ML-r2SCAN with HSE06 band edges gives a Ga substitutional on Sc in Al3 C3 Sc1 in #194 (remark: further charges may be stable) a transition level above valence band (0/-1) of 0.88 eV.